# Values estimated by a neural network for real and hypothetical materials

[ML-DFT (r2SCAN)] tetragonal Pt9Y2Sb [P4/mmm, #123]: cohesive energy with spin-orbit coupling = 5.48 eV/atom
[ML-hybrid DFT (HSE06)] rhombohedral In6Sr2BaAs2S4 [R-3m, #166], (10-14) surface plane, from the bulk band edges: electron affinity = 2.79 eV
[ML-r2SCAN+rVV10] monoclinic ZnMg2Se2S [P2_1, #4], at 300 K: isochoric heat capacity = 1.59 MJ/(m³ K)
[ML-DFT (r2SCAN)] trigonal LiRbSO4 [P31c, #159]: vibrational free energy (50 K) = 83.3 meV/atom
[ML-r2SCAN with spin–orbit coupling] orthorhombic TaAu2KS4 [Ama2, #40]: conduction spin splitting = 36.3 meV
[ML-DFT (r2SCAN)] Mn2Ni5As24Ru9 [Im-3]: states at the Fermi level = 0.203 per eV per atom
[ML-DFT (r2SCAN)] orthorhombic GaSc3O6 [Cmc2_1, #36]: refractive index = 2.09
[ML-r2SCAN+rVV10] Ca3(TeO3)2F2 [C2/m]: cohesive energy = 4.97 eV/atom